{"formula": "AuCo2Cu3La2O4Te4", "sg": "P1", "xc": "ML-r2SCAN with spin–orbit coupling", "valence spin splitting [meV]": 8.8}